To the reader: each result here is what a machine-learned model estimates the named functional would give, not a calculation or measurement. Some random noise has been added.

The ML-estimated HSE06 value of the pair binding strength (energy by which the neutral pair lies below its separate neutral constituents) for the first-neighbour pair formed by the Sn_Ge substitutional defect and a vacant Si site in SiGe, ordered as zinc blende (the real alloy is random) is 1.03 eV.
For the nearest-neighbour configuration of Pd at an interstitial site and S on the Ge sublattice in germanium, the binding energy (separated minus paired, all defects neutral) at the ML-estimated HSE06 level of theory is about 1.40 eV.
Result for interstitial B placed at the Hf (hcp)-on-Si(110) interface (remark: an idealized interface), ML-estimated r2SCAN level, dopant segregation energy: -4.6 eV.
When TaN-ended TaN(10-11) (tungsten carbide structure) covered first with 4.9 atoms of B per square nanometre and then with Bi(0001) (remark: not checked against measurements) is treated with ML-estimated r2SCAN, the relaxed work of separation (cost per unit area of detaching the film, with the impurity on the more favourable face) is 0.86 J/m2.
Using ML-estimated r2SCAN, we find that the minimum segregation energy (interface minus semiconductor interior, at the most favourable site) for the C-on-Si substitution at the interface of AuZn on Si(110) (remark: an idealized interface) is -0.8 eV.
Checked the ML-estimated r2SCAN interfacial work of separation for the Ni(111)-on-rock salt-type TaN(001) interface carrying N at a coverage of 1/4 ML (remark: not checked against measurements) and got about 3.2 J/m2.
The ML-estimated HSE06 functional places the defect binding energy (pair and separate parts all uncharged, positive means bound) for a pair of adjacent defects in ZnO comprising the Co_i defect and one O atom in an interstitial position at 3.6 eV.
The ML-estimated r2SCAN+rVV10 number for the relaxed work of separation (cost per unit area of detaching the film, with the impurity on the more favourable face) of Cu(111) on TaSi2(0001) (C40 structure) with C impurities at 3.8e14 cm⁻² trapped beneath the film (remark: this method has passed no lab check, and failed one on pairs that react) is 3.1 J/m².
ML-estimated HSE06 neutral binding energy (referenced to the two isolated neutral defects, positive if pairing is favoured) for the nearest-neighbour pair of substitutional Pd on the Ge site and the Au-on-Ge substitution in rutile GeO2: 0.8 eV.
The ML-estimated HSE06 number for the pair dissociation energy (energy needed to split the neutral pair into isolated neutral defects) of Ba substituting for Zn and the Cl-on-O substitution in adjacent positions in the ZnO lattice is about 0.0 eV.
This section concerns Ta on the Si sublattice adjacent to substitutional Li on the Si site in silicon, whose pair binding energy (neutral charge states, negative if unbound) in ML-estimated HSE06 is 3.32 eV.
This section concerns a complex of substitutional H on the N site and an interstitial O atom at nearest-neighbour separation in AlN (remark: all defects neutral), whose defect-pair binding energy in ML-estimated HSE06 is 4.4 eV.
As for the product of interstitial Li falling into an empty O lattice site in rutile SnO2, the binding energy (drop in energy from two distant neutral defects to one neutral pair) with ML-estimated HSE06 comes out at -0.09 eV.
If you need the film-substrate work of separation (including relaxation, with the impurity remaining on the surface where it is more stable) for Pb(001) on TaSi2(10-11) (C40 structure) with S at an areal density of 7.2 nm^-2 between them (remark: not checked against measurements), ML-estimated r2SCAN gives 0.4 J/m2.
